Surrogate-model predictions

formula	symmetry	case	method	result
wurtzite gallium nitride	-	complex of substitutional Ca on the Ga site and substitutional C on the N site (CaGa–CN)	ML-HSE06 hybrid DFT	binding energy (positive if they attract) (between neutral defects) 0.76 eV
4H-silicon carbide	-	complex of a Si interstitial and substitutional Se on the C site (Siᵢ–Se_C)	ML-estimated HSE06 hybrid DFT	binding energy (positive if they attract) (Se_C(+2) + Si_i(0) → Se_C–Si_i(+2)) -0.19 eV
diamond cubic silicon	-	complex of the Be interstitial and substitutional As (Beᵢ–As_Si)	ML-predicted HSE06 hybrid DFT	binding energy (positive if they attract) (As_Si(+1) + Be_i(0) → As_Si–Be_i(+1)) 0.29 eV
monoclinic ZnGaInO₄	P2/m	complex of iron substituting for gallium and boron substituting for zinc, ordered alloy	surrogate HSE06 hybrid DFT	binding energy (positive if they attract) (B_Zn(+1) + Fe_Ga(-1) → B_Zn–Fe_Ga(0)) 0.58 eV
monoclinic hafnium oxide	-	complex of the C interstitial and substitutional S on the O site (Cᵢ–S_O)	ML-estimated HSE06 hybrid DFT	binding energy (positive if they attract) (S_O(0) + C_i(+2) → S_O–C_i(+2)) 1.04 eV